Estimates from a network trained on simulations for possibly hypothetical materials

ML-r2SCAN with HSE06 band edges predicts that HfIr3 on β-Ga2O3(001) (remark: this method failed a lab check) has a Schottky barrier Φ_n of 0.2 eV.
ML-r2SCAN with HSE06 band edges predicts that the F_S defect in magnesium zinc sulfide Mg2ZnS3 (Cc) (remark: further charges may be stable) has a charge-state transition level (+/0) referenced to the VBM of 3.2 eV.
ML-r2SCAN+rVV10 gives the thallium thorium chloride Tl3ThCl7 (Cm) a hole effective mass m_h* of 1.9 m0.
ML-DFT (r2SCAN) gives a (110) slab of ZrAgGa2 intermetallic (P4/mmm) a workfunction of 4.1 eV.